Calculated results with some random noise added

alpha-GaN, As on N's site next to Fe on Ga's site; approximate HSE06; 0/-1 thermodynamic level (from VBM): 2.85 eV